{"compound": "columbium", "space_group": "P6₃/mmc, no. 194", "system": "dilute Ba solute", "method": "ML-r²SCAN", "heat of solution with respect to the pure elemental solute [eV]": 4.2}
{"compound": "crystalline V3Ag on amorphous Al2O3", "method": "ML-r²SCAN", "remark": "a learned potential made the glass", "ideal work of separation with unrelaxed surfaces [J/m²]": 2.7}
{"compound": "CdP2", "space_group": "Pna21", "system": "O on P's site", "method": "ML-r²SCAN with HSE06 band edges", "remark": "further charges may be stable", "(0/−1) defect level above the top of the valence band [eV]": 1.1}
{"compound": "LaMg₂MnP₃", "space_group": "P6₃/mmc, no. 194", "method": "ML-r²SCAN+rVV10", "predicted band gap E_g [eV]": 0.5}
{"compound": "Ca₂YZnIn₂", "space_group": "P4₂/mnm, no. 136", "method": "ML-r²SCAN", "plasma energy ħω_p [eV]": 2.8}
{"compound": "SrAg₂SiSe₄", "space_group": "I-42m, no. 121", "system": "T = 300 K", "method": "ML-r²SCAN+rVV10", "monoisotopic lattice thermal conductivity [W m⁻¹ K⁻¹]": 0.6}
{"compound": "Pt₂MgB", "space_group": "Cmcm, no. 63", "method": "ML-r²SCAN", "formation enthalpy [eV atom⁻¹]": -0.6}
{"compound": "Er₆Ni₂Sn", "space_group": "Pm, no. 6", "method": "ML-r²SCAN", "plasma energy ħω_p (r2SCAN) [eV]": 1.7}
{"compound": "Rb₂Ir(NH₃)Cl₅", "space_group": "Pnma, no. 62", "method": "ML-r²SCAN", "hole effective mass m_p* [m_e]": 6}
{"compound": "Fm-3m Cu(100) on F-43m NbFeSb(110)", "method": "ML-r²SCAN+rVV10", "remark": "this method failed a lab check", "work of separation [J/m²]": 3.0}
{"compound": "TaZnHg₂BiPt", "space_group": "Cmce, no. 64", "method": "ML-r²SCAN", "formation enthalpy [eV atom⁻¹]": -0.1}
{"compound": "AuSb₂/BP(001) metal-semiconductor junction", "method": "ML-r²SCAN with HSE06 band edges", "remark": "this method failed a lab check", "n-type Schottky barrier [eV]": 1.1}
{"compound": "K3ZnOs2F18", "space_group": "P312", "method": "ML-r²SCAN and HSE06", "ε(0)": 5.1}
{"compound": "Li₅YSe₄", "space_group": "Immm, no. 71", "method": "ML-r²SCAN", "bulk modulus B_0 [GPa]": 40}
{"compound": "Rb₃SBr", "space_group": "Pm-3m, no. 221", "system": "Br interstitial (Brᵢ), under the most favorable growth conditions for the defect", "method": "ML-r²SCAN+rVV10 with HSE06 band edges", "remark": "further charges may be stable", "defect formation energy at mid-gap [eV]": 0.9}
{"compound": "LaPdO₃", "space_group": "P-4m2, no. 115", "method": "ML-r²SCAN", "electron-phonon resistivity at 300 K [uOhm cm]": 46}
{"compound": "amorphous Si₁₇C₅₅N₁₂F₁₆ (at.%, density 2.777 g/cm³)", "method": "ML-r²SCAN+rVV10", "remark": "a learned potential made the glass", "energy of formation ΔE_f [eV atom⁻¹]": -0.3}
{"compound": "film of AgMg(110) on GaPO₄(01−12)", "method": "ML-r²SCAN+rVV10 with HSE06 band edges", "n-type Schottky barrier [eV]": 2.0}
{"compound": "amorphous Ge35Si16Sb11Te38", "method": "ML-r²SCAN+rVV10", "remark": "a learned potential made the glass", "mass per unit volume [g/cm3]": 5.1}
{"compound": "SrHf2O5", "space_group": "I-4", "method": "ML-HSE06", "ε(0)": 23}
{"compound": "Ti₁₁HgB₂₄", "space_group": "R-3m, no. 166", "method": "ML-r²SCAN", "formation enthalpy [eV atom⁻¹]": -1.0}
{"compound": "film of Cr(110) on MgGa₂O₄(001)", "method": "ML-r²SCAN+rVV10 with HSE06 band edges", "n-type Schottky barrier [eV]": 1.0}
{"compound": "(10-11)-oriented potassium lanthanum sulfide surface", "space_group": "R-3m, no. 166", "system": "from the bulk band edges", "method": "ML-r²SCAN", "ionisation energy [eV]": 4.9}
{"compound": "KTa0.5Sb0.5O3/BaSnO3 on BaSn0.5Ti0.5O3(001)", "method": "an ML model of a dielectric-dependent hybrid + spin-orbit coupling", "remark": "this method failed a lab check", "conduction band offset E_c(BaSnO₃) − E_c(KTa₀.₅Sb₀.₅O₃) [eV]": -1.5}
{"compound": "In₀.₀₆₂₅Al₀.₁₂₅Ga₀.₈₁₂₅N/MgZnO (Mg fraction 0.125) interface, strained to Mg₀.₁₈₇₅Zn₀.₈₁₂₅O (0001)", "method": "ML-HSE06 + spin-orbit coupling", "remark": "this method failed a lab check", "conduction band offset E_c(Mg₀.₁₂₅Zn₀.₈₇₅O) − E_c(In₀.₀₆₂₅Al₀.₁₂₅Ga₀.₈₁₂₅N) [eV]": -0.1}
{"compound": "bilayer MnTe", "method": "ML-r²SCAN+rVV10", "remark": "this method failed a lab check", "work of separation [J/m²]": 0.32}
{"compound": "(010)-oriented Mg₂ScCr₂Ga₅S₁₄ surface", "space_group": "P1, no. 1", "method": "ML-r²SCAN", "γ_surf [J/m²]": 0.6}
{"compound": "AlP/InAs interface, strained to InP (110)", "method": "ML-HSE06 + spin-orbit coupling", "remark": "this method failed a lab check", "conduction band offset E_c(InAs) − E_c(AlP) [eV]": -0.4}
{"compound": "Fr₂NbOF₅", "space_group": "I4mm, no. 107", "method": "ML-r²SCAN", "hole effective mass m_p* [m_e]": 12}
{"compound": "GaAs/AlAsSb (Sb fraction 0.375) interface, strained to GaAs₀.₆₈₇₅Sb₀.₃₁₂₅ (001)", "method": "ML-HSE06 + spin-orbit coupling", "remark": "this method failed a lab check", "valence band offset E_v(GaAs) − E_v(AlAs₀.₆₂₅Sb₀.₃₇₅) [eV]": 0.1}
{"compound": "Ba₂ThTiO₆", "space_group": "R-3, no. 148", "method": "ML-HSE06", "high-frequency dielectric constant ε_∞": 4.4}
{"compound": "amorphous Mg72Al10Ta9Zr9 oxide", "method": "ML-r²SCAN+rVV10", "remark": "a learned potential made the glass", "mass per unit volume [g/cm3]": 4.1}